# Neural-network predictions for materials that may not exist

[ML-r2SCAN+rVV10] hexagonal perovskite Ba5Nb4O15(0001)/cubic ScAuSn(110), fit 2 (remark: this method failed a lab check): work of separation per unit area = 1.1 J/m2
[ML-r2SCAN+rVV10] β-Zr2N2S(0001)/cubic Rb2Te(110) (remark: this method failed a lab check): work of separation per unit area = 0.5 J/m2
[ML-r2SCAN+rVV10] Fm-3m ZrC(100) on Cmcm TiSi2(001) (remark: this method failed a lab check): work of separation per unit area = 2.2 J/m2
[ML-r2SCAN+rVV10] bcc W(110)/rhombohedral GaBO3(10-11) (remark: this method failed a lab check): work of separation per unit area = 1.8 J/m2